{"formula": "ordered In0.5Ga0.5Sb0.25As0.75", "sg": "Pmm2", "xc": "ML-r2SCAN+rVV10", "direction-averaged coefficient of linear thermal expansion (CLTE) at 300 K [×10⁻⁶ K⁻¹]": 5.9}